Surrogate-model predictions

compound; theory; remark; work of separation [J/m²]
orthorhombic perovskite SrNbO3 (101) grown on fcc Cu (100); ML-predicted r2SCAN+rVV10; -; 1.77
cubic RuAl (100) grown on cubic K2Se (111); ML-predicted r2SCAN+rVV10; this method failed a lab check: work of separation; 1.12
Fm-3m VN(100) on Pmc21 AlInN2(010) [wurtzite (10-10)]; ML-predicted r2SCAN+rVV10; this method failed a lab check: work of separation; 1.73
cubic ZrN (100) grown on trigonal Ag2BaS2 (0001); ML-predicted r2SCAN+rVV10; this method failed a lab check: work of separation; 1.05
Pm-3m YPd3(110) on I4mm BaSrTi2O6(100) [perovskite (110)]; ML-predicted r2SCAN+rVV10; this method failed a lab check: work of separation; 2.01
TiAl (101)/WSi-terminated W5Si3 (110) (W5Si3 structure) interface; ML-predicted r2SCAN+rVV10; this method has passed no lab check, and failed one on pairs that react; 4.14
NiAl (110)/AlN (10−10) (wurtzite structure) interface; ML-predicted r2SCAN+rVV10; this method failed its lab check; 2.27
AgMg (110)/C-terminated Ti3AlC (001) (antiperovskite structure) interface; ML-predicted r2SCAN+rVV10; this method has passed no lab check, and failed one on pairs that react; 2.02
P-4m2 AlInAs2(001) [zincblende (100)] on P63mc InN(11-20); ML-predicted r2SCAN+rVV10; -; 1.55
orthorhombic Cu3Sn (100) grown on hexagonal Hf (10-11); ML-predicted r2SCAN+rVV10; -; 3.41
rhombohedral Ba3As2O8 (0001) grown on cubic CeO2 (111); ML-predicted r2SCAN+rVV10; -; 0.43
tetragonal BiOBr (001) grown on kesterite-type Cu2ZnSnS4 (001); ML-predicted r2SCAN+rVV10; -; 0.43
orthorhombic PtGe (011) grown on monoclinic Ga2S3 (010); ML-predicted r2SCAN+rVV10; this method failed a lab check: work of separation; 0.63
body-centered cubic Mo (110) grown on D0a Cu3Al (100); ML-predicted r2SCAN+rVV10; -; 4.06
cubic HfW2 (110) grown on cubic BeSe (110); ML-predicted r2SCAN+rVV10; this method failed a lab check: work of separation; 2.13
hexagonal MoC (11-20) grown on tetragonal WSi2 (101); ML-predicted r2SCAN+rVV10; -; 3.4